Neural-network predictions for materials that may not exist (not simulated directly):

an ML model of a learned potential run on amorphous Ga23Ge42As7S28 finished: volumetric mass density = 4.26 g/cm³